(010) Y₂Se₂S surface (Immm), from the bulk band edges by ML-r²SCAN+rVV10 -> E_vac − E_VBM 5.53 eV
zinc hafnium oxide (ZnHf₂O₅) (Cmcm), (110) surface plane, from the bulk band edges by ML-DFT-HSE06 -> E_vac − E_VBM 7.57 eV